Predictions of a model fitted to DFT for real and hypothetical materials (not calculations):

* strontium tin telluride (Sr4SnTe5) (space group P21/m, #11), (001) face: ML-r²SCAN ionisation energy 4.73 eV